At the ML-r2SCAN+rVV10 level, a film of iridium(111) on dititanium nitride (110) (remark: this method failed a lab check) shows a reversible work per unit area to separate the interface into two free surfaces of 4.62 J/m^2.

According to ML-r2SCAN+rVV10, Bi(0001) on ZrO2(001) (tetragonal zirconia structure) (remark: this method failed a lab check) has a reversible work per unit area to separate the interface into two free surfaces of 0.35 J/m^2.

According to ML-r2SCAN+rVV10, a film of CuAu(101) on B-terminated yttrium diboride (0001) (remark: this method failed a lab check) has a reversible work per unit area to separate the interface into two free surfaces of 3.42 J/m^2.

At the ML-r2SCAN+rVV10 level, a film of osmium(0001) on ruthenium diboride (110) (remark: this method failed a lab check) shows a reversible work per unit area to separate the interface into two free surfaces of 4.79 J/m^2.

At the ML-r2SCAN+rVV10 level, a film of osmium(0001) on anatase-type titanium dioxide (101) (remark: this method failed a lab check) shows a reversible work per unit area to separate the interface into two free surfaces of 1.16 J/m^2.

According to ML-r2SCAN+rVV10, Mg(0001) on BaO(110) (rock salt structure) (remark: this method failed a lab check) has a reversible work per unit area to separate the interface into two free surfaces of 1.09 J/m^2.

At the ML-r2SCAN+rVV10 level, a film of iridium(111) on Ta-terminated ditantalum nitride (101̄1) (remark: this method failed a lab check) shows a reversible work per unit area to separate the interface into two free surfaces of 5.80 J/m^2.

At the ML-r2SCAN+rVV10 level, V(110) on ZnO(11−20) (wurtzite structure) (remark: this method failed a lab check) shows a reversible work per unit area to separate the interface into two free surfaces of 3.03 J/m^2.

According to ML-r2SCAN+rVV10, Sr(111) on Al-ended LiAlO2(101) (γ-LiAlO2 structure) (remark: this method failed a lab check) has a reversible work per unit area to separate the interface into two free surfaces of 1.72 J/m^2.

At the ML-r2SCAN+rVV10 level, Zr(0001) on WSi2(001) (molybdenum disilicide structure) (remark: this method failed a lab check) shows a reversible work per unit area to separate the interface into two free surfaces of 4.39 J/m^2.

According to ML-r2SCAN+rVV10, Ba(110) on CoSi(001) (FeSi structure) (remark: this method failed a lab check) has a reversible work per unit area to separate the interface into two free surfaces of 2.09 J/m^2.

At the ML-r2SCAN+rVV10 level, a film of CuZn(110) on indium tantalate (010) (remark: this method failed a lab check) shows a reversible work per unit area to separate the interface into two free surfaces of 1.18 J/m^2.

According to ML-r2SCAN+rVV10, a film of CuAu(101) on sodium tantalate (120) (remark: this method failed a lab check) has a reversible work per unit area to separate the interface into two free surfaces of 0.59 J/m^2.

According to ML-r2SCAN+rVV10, Fe(110) on HfO2(001) (baddeleyite structure) (remark: this method failed a lab check) has a reversible work per unit area to separate the interface into two free surfaces of 1.93 J/m^2.

According to ML-r2SCAN+rVV10, a film of hafnium(0001) on tungsten trioxide (1̄01) (remark: this method failed a lab check) has a reversible work per unit area to separate the interface into two free surfaces of 3.44 J/m^2.

According to ML-r2SCAN+rVV10, a film of chromium(110) on tantalum monoboride (111) (remark: this method failed a lab check) has a reversible work per unit area to separate the interface into two free surfaces of 4.59 J/m^2.

According to ML-r2SCAN+rVV10, a film of Cu₃Au(111) on beryllium aluminate (101) (remark: this method failed a lab check) has a reversible work per unit area to separate the interface into two free surfaces of 1.07 J/m^2.

At the ML-r2SCAN+rVV10 level, a film of platinum(111) on zinc oxide (101̄0) (remark: this method failed a lab check) shows a reversible work per unit area to separate the interface into two free surfaces of 1.71 J/m^2.

At the ML-r2SCAN+rVV10 level, Sb(0001) on TiSi2(010) (C54 structure) (remark: this method failed a lab check) shows a reversible work per unit area to separate the interface into two free surfaces of 0.94 J/m^2.

At the ML-r2SCAN+rVV10 level, a film of cobalt(0001) on B-terminated aluminum diboride (101̄4) (remark: this method failed a lab check) shows a reversible work per unit area to separate the interface into two free surfaces of 3.57 J/m^2.

At the ML-r2SCAN+rVV10 level, Sb(0001) on Ta-ended Ta2B(001) (CuAl2 structure) (remark: this method failed a lab check) shows a reversible work per unit area to separate the interface into two free surfaces of 2.21 J/m^2.

According to ML-r2SCAN+rVV10, a film of osmium(0001) on B-terminated hafnium diboride (0001) (remark: this method failed a lab check) has a reversible work per unit area to separate the interface into two free surfaces of 5.27 J/m^2.

At the ML-r2SCAN+rVV10 level, CuZn(110) on MoO2(100) (tugarinovite structure) (remark: this method failed a lab check) shows a reversible work per unit area to separate the interface into two free surfaces of 1.25 J/m^2.

According to ML-r2SCAN+rVV10, a film of titanium aluminide (101) on titanium nitride (001) (remark: this method failed a lab check) has a reversible work per unit area to separate the interface into two free surfaces of 2.20 J/m^2.